Surrogate-model predictions

Compound  Symmetry  System  Method  Remark  Result
α-quartz SiO2  P3221  nearest-neighbour configuration of the Cu_i defect and the Ge-on-Si substitution  surrogate HSE06  shallow levels aren't counted  +2/+1 level, VBM-referenced 1.32 eV
ZrSiO4  I41/amd  nearest-neighbor pair of substitutional lithium on the zirconium sublattice and copper at a zirconium site  ML-predicted HSE06  shallow levels aren't counted  +1/0 thermodynamic level (from VBM) 0.38 eV
wurtzite GaN  -  interstitial Ga next to interstitial H  ML-HSE06  shallow levels aren't counted  +2/0 level, VBM-referenced 2.55 eV
Hf0.5Zr0.5O2 in hafnia's polar orthorhombic form, with Hf and Zr in alternate (001) planes  -  single Mn atom replacing Zr in the first coordination shell of Ag at a site normally held by Hf  ML-estimated HSE06  shallow levels aren't counted  ε(+2/+1) referenced to the valence band edge 0.57 eV
bulk hexagonal BN  -  first-neighbour pair formed by an extra Cr atom between lattice sites and Ca at a site normally held by B  ML-estimated HSE06  shallow levels aren't counted  +1/0 thermodynamic level (from VBM) 3.26 eV
o-HfO2  Pca21  Lu_Hf-Nb_Hf pair  ML-estimated HSE06  shallow levels aren't counted  position of the 0/-1 level above the VBM 4 eV
4H-SiC  -  In-on-Si substitution directly beside the B_C substitutional defect  ML-estimated HSE06  shallow levels aren't counted  E(+1/0) − E_VBM 0.06 eV
bulk 2H-WS2  -  single Mn atom replacing W with one Lu atom in place of a host W atom as its nearest neighbour  estimated HSE06  shallow levels aren't counted  transition level above valence band (0/-1) 0.91 eV
bixbyite In2O3  -  silicon substituting for indium beside a calcium atom occupying an indium site  ML-estimated HSE06  shallow levels aren't counted  +1/0 level, VBM-referenced 0.7 eV
germanium  -  Bi on Ge's site next to interstitial Li  ML-estimated HSE06  shallow levels aren't counted  +2/0 level relative to the VBM 0.58 eV
2H-WSe2  -  nearest-neighbour configuration of the Cu interstitial and the V_Se defect  ML-HSE06  shallow levels aren't counted  transition level above valence band (+1/0) 0.52 eV
cubic GaAs  -  one F atom in place of a host As atom with Se at a site normally held by As as its nearest neighbour  ML-estimated HSE06  shallow levels aren't counted  transition level above valence band (+3/+1) 0.33 eV
hexagonal La2O3  P-3m1  vacant La site beside C replacing a La atom  ML-estimated HSE06  shallow levels aren't counted  transition level above valence band (+2/+1) 0.6 eV
zinc-blende ZnS  F-43m  Na on the Zn sublattice and a single Na atom replacing Zn on neighbouring sites  surrogate HSE06  shallow levels aren't counted  transition level above valence band (-1/-2) 0.46 eV
α-Al2O3  -  O interstitial beside a Cu_i interstitial  estimated HSE06  shallow levels aren't counted  position of the +2/+1 level above the VBM 2.56 eV
alpha-quartz GeO2  P3121  complex of cadmium at a germanium site and an O_i interstitial  estimated HSE06  shallow levels aren't counted  (+1/0) level measured from the valence band maximum 1.2 eV
monoclinic ZrO2  P21/c  vacancy of Zr next to interstitial Mn  estimated HSE06  shallow levels aren't counted  ε(+1/0) referenced to the valence band edge 1.63 eV
silicon  -  Na on Si's site next to interstitial Co  ML-estimated HSE06  shallow levels aren't counted  transition level above valence band (0/-1) 1.06 eV
rutile TiO2  -  Hf_Ti-K_Ti complex  ML-estimated HSE06  shallow levels aren't counted  +1/-1 level relative to the VBM 0.61 eV
cubic InP  F-43m  Be_i-H_i pair  surrogate HSE06  shallow levels aren't counted  transition level for +3/+1 relative to the VBM 0.16 eV
MgO  Fm-3m  one Y atom in place of a host Mg atom immediately neighbouring one C atom in place of a host Mg atom  ML-predicted HSE06  shallow levels aren't counted  ε(0/-1) above the valence band maximum 5.16 eV
cubic diamond (C)  -  P occupying one C site immediately neighbouring an extra Be atom between lattice sites  surrogate HSE06  shallow levels aren't counted  ε(+2/+1) − E_V 1.99 eV
orthorhombic Si2N2O  -  Hf on the Si site paired with the Si vacancy  estimated HSE06  shallow levels aren't counted  transition level above valence band (-1/-2) 2.99 eV
cuprite (Cu2O)  -  P on O's site next to P on O's site  ML-estimated HSE06  shallow levels aren't counted  transition level for 0/-1 relative to the VBM 1.32 eV